Machine-learning estimates for known or invented materials (not calculations)

La3S5 (P63/mcm) was studied in ML-HSE06 with spin-orbit coupling, where its predicted VBM–CBM gap equals 0.0 eV.
Heusler DyAu₂In was studied in ML-DFT (r2SCAN), where its bulk modulus B equals 104 GPa.
Within ML-DFT (r2SCAN), amorphous SiO2/HfO2 with an oxide layer of 75% Ac and 25% Dy (remark: a learned potential made the glass; this method failed a lab check; the HfO2 is largely crystalline) is found to have a Vth change of -0.55 V.
A neutral vacancy on the Ca sublattice in Ca₃La₂Ga₂₄Cu₃₆ (Amm2) (Ca-rich regime) was studied in ML-DFT (r2SCAN), where its E_form equals 2.5 eV.
the largely disordered Hf₃Ni/Al₂O₃ interface, with 4.5 O/nm² at the interface was studied in ML-DFT (r2SCAN) (remark: a learned potential made the glass; this method failed a lab check), where its effective workfunction Φ_eff equals 3.6 eV.
PrZn2Ga2Fe2Pt4 (C2/m) was studied in ML-DFT (r2SCAN) (remark: 4f levels left out), where its predicted VBM–CBM gap equals 0.0 eV.
β-silicon nitride-type Si₃N₄(0001) with a CuPd(110) overlayer was studied in ML-r²SCAN+rVV10 with HSE06 band edges, where its electron injection barrier equals 4.0 eV.
Within ML-hybrid DFT (HSE06), MgCo₆Cu₆O₁₇ (P-4m2) is found to have a predicted VBM–CBM gap of 0.7 eV.